Estimated by a model fitted to DFT

Pm-3m TbHg(111)/Pm-3m NbRh3(100) junction by ML-predicted r2SCAN+rVV10 => work of separation (WoS) 3.62 J/m^2
Pnma TiSi(001)/P6_3/mcm Hf5Ge3(10-11) junction by ML-predicted r2SCAN+rVV10 => work of separation (WoS) 3 J/m^2
Pmmn Cu3Ge(100) on Fm-3m Co2MnSi(111) by ML-predicted r2SCAN+rVV10 => work of separation (WoS) 3.28 J/m^2
P63mc MoN(11-20) on R-3m Sr3V2O8(0001) by ML-predicted r2SCAN+rVV10 (remark: this method failed a lab check: work of separation) => work of separation (WoS) 1.89 J/m^2
Fm-3m LaS(100)/P6_3/mmc Al5C3N(0001) junction by ML-predicted r2SCAN+rVV10 (remark: this method failed a lab check: work of separation) => work of separation (WoS) 0.83 J/m^2
Fm-3m VN(100)/Pbca HfO2(010) junction by ML-predicted r2SCAN+rVV10 (remark: this method failed a lab check: work of separation) => work of separation (WoS) 1.35 J/m^2
P6_3/mmc Ti2AlC(0001)/R-3 La4Ti3O12(01-12) junction by ML-predicted r2SCAN+rVV10 (remark: this method failed a lab check: work of separation) => work of separation (WoS) 2.07 J/m^2
P-3m1 PtS2(0001) on Fd-3m Ge(111) by ML-predicted r2SCAN+rVV10 => work of separation (WoS) 0.68 J/m^2
P6_3/mmc InSe(0001)/Pbcn MgTe2O5(010) junction by ML-predicted r2SCAN+rVV10 => work of separation (WoS) 0.25 J/m^2
Fm-3m LiI(111)/P-3m1 La2O2S(0001) junction by ML-predicted r2SCAN+rVV10 => work of separation (WoS) 0.87 J/m^2
P6_3mc BeO(11-20)/Fm-3m Na2Se(110) junction by ML-predicted r2SCAN+rVV10 => work of separation (WoS) 0.36 J/m^2
Pm-3m TiRu(111)/R-3m CaUO4(01-12) junction by ML-predicted r2SCAN+rVV10 (remark: this method failed a lab check: work of separation) => work of separation (WoS) 2.52 J/m^2